Machine-learning estimates, not calculations

{"compound": "CuI (10-10) (P6₃mc)/CdS (10-10) (P6₃mc) interface", "method": "ML-estimated r2SCAN+rVV10", "work of separation [J/m²]": 0.68}
{"compound": "SrHg (100) (Pm-3m)/La₂O₃ (01-11) (P-3m1) interface", "method": "ML-estimated r2SCAN+rVV10", "remark": "this method failed a lab check: work of separation", "work of separation [J/m²]": 0.75}
{"compound": "Ti₂InN (0001) (P6₃/mmc)/V₂GaC (0001) (P6₃/mmc) interface", "method": "ML-estimated r2SCAN+rVV10", "work of separation [J/m²]": 5.87}
{"compound": "PtTe (0001) (R-3m)/CoSn₂ (110) (I4/mcm) interface", "method": "ML-estimated r2SCAN+rVV10", "work of separation [J/m²]": 0.75}
{"compound": "Na₂O (111) (Fm-3m)/BaO₂H₂ (001) (P2₁/c) interface", "method": "ML-estimated r2SCAN+rVV10", "work of separation [J/m²]": 0.81}
{"compound": "Ni₃Sn₄ (20-1) (C2/m)/GaAs (111)A (F-43m) interface", "method": "ML-estimated r2SCAN+rVV10", "remark": "this method failed a lab check: work of separation", "work of separation [J/m²]": 1.39}
{"compound": "P63/mmc Zn(0001) on Fm-3m CsH(100)", "method": "ML-estimated r2SCAN+rVV10", "remark": "this method failed a lab check: work of separation", "work of separation [J/m²]": 0.64}
{"compound": "ZnGa₂S₄ (100) (I-4)/AgYTe₂ (001) (P-42₁m) interface", "method": "ML-estimated r2SCAN+rVV10", "work of separation [J/m²]": 0.3}
{"compound": "Pt₂Ge₃ (001) (Pnma)/InGaN₂ (010) (Pmc2₁) [wurtzite (10-10)] interface", "method": "ML-estimated r2SCAN+rVV10", "remark": "this method failed a lab check: work of separation", "work of separation [J/m²]": 2.78}
{"compound": "Pt (111)/rhombohedral trifluoride-structured AlF₃ (10−10) interface", "method": "ML-estimated r2SCAN+rVV10", "remark": "this method failed a lab check: a work of adhesion's change between two substrates", "work of separation [J/m²]": 0.28}
{"compound": "KBr (100) (Fm-3m)/Nd₂O₂S (0001) (P-3m1) interface", "method": "ML-estimated r2SCAN+rVV10", "work of separation [J/m²]": 0.32}
{"compound": "TiSi₂ (010) (Cmcm)/Nb₃Ge (100) (Pm-3n) interface", "method": "ML-estimated r2SCAN+rVV10", "work of separation [J/m²]": 4.14}